ML-r²SCAN predicts that a Nd5Co2Pb(001) slab (I4/mcm, No. 140) has a surface energy per unit area of 0.74 J/m². ML-r²SCAN gives the (11-20) face of bazirite (barium zirconium trisilicate) a surface energy per unit area of 1.51 J/m². ML-r2SCAN+rVV10 predicts that an Y2Zn3O3(001) slab (P2/m, No. 10) has a surface energy per unit area of 0.93 J/m². ML-r2SCAN+rVV10 gives a BaCaTm2S5(210) slab (Pnma, No. 62) a surface energy per unit area of 0.85 J/m². ML-r²SCAN gives the (10-1) surface of AlPO4 (C2/m) a surface energy per unit area of 0.64 J/m². ML-r²SCAN predicts that the (31-1) surface of Ti6P2N (C2/m) has a surface energy per unit area of 2.00 J/m². ML-r²SCAN predicts that a RbBiO2(110) slab (C2/c, No. 15) has a surface energy per unit area of 0.23 J/m². ML-GGA-PBEsol gives a Na2ZnN2(010) slab (Ibam, No. 72) a surface energy per unit area of 0.33 J/m².